{"compound": "cubic CsPbBr3(100)/apatite Ca5P3O12F(11-20)", "method": "ML-r²SCAN+rVV10 with HSE06 band edges", "valence offset (film less substrate) [eV]": 3.1}